Properties predicted by machine learning for materials that may not exist (not first-principles results)

TaBa$_{3}$O$_{6}$ (R$\bar{3}$, No. 148)
functional: ML-r2SCAN meta-GGA
cohesion energy calculated with SO coupling: 5.9 eV atom⁻¹